Output of a DFT surrogate for materials that may not exist

Formula  Symmetry  Case  Method  Result
hafnium zirconium silicide HfZrSi₂  R-3m  (01-18)-oriented surface  ML-r2SCAN  surface energy σ 1.42 J/m2
BeSO₄ (anhydrous beryllium sulfate)  Pna2₁  -  ML-r2SCAN and HSE06  static εr 4.40
SrMnSi4O10  P4/ncc  (001) surface  ML-r2SCAN  IP 3.29 eV
C12H18O4  Cc  -  ML-HSE06  estimated electronic band gap 4.88 eV